Estimated by a model fitted to DFT

Crystal; Space group; Case; Theory; Result
polar orthorhombic HfO2; -; Lu_Hf substitution beside an In_Hf substitution; ML-predicted HSE06; binding energy (attraction positive) for In_Hf(0) + Lu_Hf(0) → In_Hf–Lu_Hf(0) 0.79 eV
alpha-Al2O3; R-3c; Sn at a site normally held by Al adjacent to Mo substituting for Al; ML-HSE06; pair binding energy (Mo_Al(0) + Sn_Al(+1) → Mo_Al–Sn_Al(+1)) 0.14 eV
beta-SiC; -; first-neighbour pair formed by one In atom in place of a host C atom and the Pt_C substitutional defect; ML-HSE06; binding energy for In_C(+1) + Pt_C(+2) → In_C–Pt_C(+3) 0.61 eV
monoclinic Ga2O3; -; C_Ga substitutional defect and interstitial O side by side; estimated HSE06; association energy for C_Ga(+1) + O_i(0) → C_Ga–O_i(+1) 1.15 eV